Estimated by a model fitted to DFT

Within estimated r2SCAN+rVV10, Fm-3m Ir (111) deposited on P63/mmc Mg (10-10) is found to have a separation work of 3.5 J m⁻². Fm-3m CsF (100) deposited on F-43m SiC (110) was studied in estimated r2SCAN+rVV10, where its separation work equals 0.8 J m⁻². Fm-3m ScSe(100) on P63mc GaN(11-20) was studied in estimated r2SCAN+rVV10 (remark: this method failed a lab check: work of separation), where its separation work equals 2 J m⁻². Fm-3m InTe (100) deposited on P21/c As2S3 (010) was studied in estimated r2SCAN+rVV10 (remark: this method failed a lab check: work of separation), where its separation work equals 0.3 J m⁻². Within estimated r2SCAN+rVV10, the Ca (001)–RuSi (110) (caesium chloride structure) interface (remark: this method has passed no lab check, and failed one on pairs that react) is found to have an ideal work of separation (W_sep) of 2.1 J m⁻². P63/mmc Ru2B3(10-12) on Pm-3m Ni3Si(110) was studied in estimated r2SCAN+rVV10, where its separation work equals 4.8 J m⁻². P63/mmc Ti2InN (0001) deposited on R-3m MgB9N (0001) was studied in estimated r2SCAN+rVV10 (remark: this method failed a lab check: work of separation), where its separation work equals 3.8 J m⁻². Within estimated r2SCAN+rVV10, Pm-3m Ti3InN (111) deposited on P63/mmc Na3As (10-10) (remark: this method failed a lab check: work of separation) is found to have a separation work of 1 J m⁻². the Sb (0001)–V-terminated V2AlC (0001) (211 MAX structure) interface was studied in estimated r2SCAN+rVV10 (remark: this method has passed no lab check, and failed one on pairs that react), where its ideal work of separation (W_sep) equals 2.2 J m⁻². Within estimated r2SCAN+rVV10, Fd-3m Bi2Ir2O7 (100) deposited on Fm-3m Pb (100) is found to have a separation work of 1.2 J m⁻². R-3c LaCuO3 (11-20) deposited on Fm-3m ScB12 (110) was studied in estimated r2SCAN+rVV10, where its separation work equals 4.6 J m⁻². Within estimated r2SCAN+rVV10, I4/m Hf5Te4(110) on P21/m ZrTe3(001) is found to have a separation work of 0.8 J m⁻².